These calculated values have been blurred a little, so none is exact

{"formula": "wurtzite AlN", "sg": "P63mc", "case": "first-neighbour pair formed by one B atom in place of a host Al atom and Ga substituting for Al", "xc": "approximate HSE06", "binding energy when E_F lies at mid-gap [eV]": 0.41}
{"formula": "bixbyite Sc2O3", "case": "Mg on the Sc sublattice paired with the Mg_Sc substitutional defect at nearest-neighbour distance", "xc": "approximate HSE06", "remark": "the host may rearrange around Mg_Sc–Mg_Sc(+2); the host may rearrange around Mg_Sc(+1)", "stabilization energy of the pair in Mg_Sc(+1) + Mg_Sc(+1) → Mg_Sc–Mg_Sc(+2) [eV]": 0.8}
{"formula": "β-Si3N4", "case": "C_N-Mg_Si complex", "xc": "approximate HSE06", "remark": "C_N–Mg_Si can rearrange into a lower defect", "defect-pair binding energy for C_N(0) + Mg_Si(-2) → C_N–Mg_Si(-2) [eV]": -0.79}
{"formula": "polar orthorhombic HfO2", "case": "substitutional Si on the Hf sublattice paired with Si at a Hf site", "xc": "approximate HSE06", "association energy for Si_Hf(-1) + Si_Hf(-1) → Si_Hf–Si_Hf(-2) [eV]": 1.58}